orthorhombic Na2YWO8P in Ibca by ML-r2SCAN -> bulk modulus 66 GPa
tetragonal GaIr5Mn2B2 in P4/mbm by ML-r2SCAN -> formation energy -0.48 eV/atom
largely disordered AlNb on amorphous ZrO2 with 4.5 O/nm² between them by ML-r2SCAN (remark: a learned potential made the glass) -> unrelaxed work of separation 3.13 J/m²
(151)-oriented orthorhombic Bi7Sn6Te12S5 surface in Fdd2 by ML-r2SCAN+rVV10 -> surface energy 0.34 J/m2
AlInN2(010) [wurtzite (10-10)] deposited on SnO2(100) by ML-r2SCAN+rVV10 with HSE06 band edges -> valence offset (film less substrate) 1.71 eV
orthorhombic AgRbF3 in Pnma by ML-r2SCAN (remark: without LO-TO splitting) -> highest zone-center phonon frequency 434 cm-1
triclinic Nb2Sb4O11 in P-1 by ML-r2SCAN -> electronic permittivity by r2SCAN 5.33
a-Si0.6Al0.22La0.18O1.8 by an ML model of a learned potential -> density 3.12 g/cm³
Hf2Au on InP(001) by ML-r2SCAN -> interface energy -0.15 J/m²
AgI(111)B deposited on WSe2(0001) by ML-r2SCAN+rVV10 with HSE06 band edges -> valence offset (film less substrate) -0.25 eV
orthorhombic LuOCl in Pmmn by ML-HSE06 -> electronic permittivity 3.20
monoclinic PbBaSi in P2/m by ML-r2SCAN+rVV10 -> shear modulus 22.0 GPa
orthorhombic Ta3Ti2O6 in Cmmm by ML-r2SCAN -> plasma frequency 2.94 eV
monoclinic Ca26CsSe26F in Cc by ML-HSEsol -> estimated band gap 3.08 eV
NiSe2 in I4/mcm, (110) surface by ML-RPBE -> adsorption energy of CO by RPBE -0.67 eV
(0001)-oriented rhombohedral Mg2Zn2PRh5 surface in R-3m by ML-r2SCAN -> adsorption energy of OH by r2SCAN -0.66 eV